Estimates, from a fitted model

For each compound: ML-estimated melting point [K]; ML-estimated volume per atom [Å³ per atom]; ML-estimated Young's modulus E [gigapascals]
cubic SrCu3 (No. 221) is 1046 20.1 66
Cd4HgSnTe6 is 955 33.1 37.1
K3Re2PdO4F11 is 651 15.56 27.8
MnLa0.3Al0.7 is 1419 17.74 132
Zr0.79Cd0.21O2 is 2179 12.01 197
SSi is 1183 21.6 51
O4H4F2ICl is 338 12.73 19.0
DySBr is 1531 28.7 40.6